Surrogate-model predictions

- beryllia (No. 186), interstitial indium diffusion, wurtzite, singly positive: ML-estimated DFT-HSE06 migration barrier 0.94 eV
- sapphire (aluminium oxide), complex of silicon at the aluminum position and a vanadium interstitial defect: ML-estimated DFT-HSE06 binding energy E_b (energy cost of separating the pair) for Si_Al¹⁺ + vanadiumᵢ¹⁺ → (Si_Al–vanadiumᵢ)²⁺ -0.11 eV